Estimated by a model fitted to DFT

estimated HSE06 predicts that a carbon–tin defect pair (CO–SnZn) in wurtzite ZnO (remark: shallow levels aren't counted) has a (1+/0) charge transition level below the CBM of 0.2 eV.